PtPd₄Bi₄Ti₂Se₃ [No. 119], (001) facet | ML-DFT-r2SCAN | γ_surf: 0.33 J m⁻²
ZnSiAs₂ (101) covered by PdCoO₂ (0001) | ML-r²SCAN+rVV10 (remark: this method failed a lab check) | interfacial work of separation: 3.01 J m⁻²
Lu₂O₃ (110) on a RbHoSe₂ (101̄4) substrate | ML-r²SCAN+rVV10 with HSE06 band edges (remark: 4f levels left out) | hole barrier from Lu₂O₃ into RbHoSe₂: -2.07 eV
Bi2MgO6 [P42/mnm] | ML-DFT-r2SCAN | B_0: 145 GPa
amorphous Se₀.₄₃B₀.₃₈In₀.₁₉ | ML-r²SCAN+rVV10 (remark: a learned potential made the glass) | mass density: 4.51 g/cc
Sb [No. 166], dilute Al solute | ML-r²SCAN+rVV10 | heat of solution ΔH_sol from the pure element: 0.34 eV
SnO (001) on a NaN₃ (011̄2) substrate | ML-r²SCAN+rVV10 with HSE06 band edges | hole barrier from SnO into NaN₃: 1.88 eV
CdZn₃Na₈Se₈ [No. 72] | ML-DFT-r2SCAN | hole effective mass m_h*: 1.51 mₑ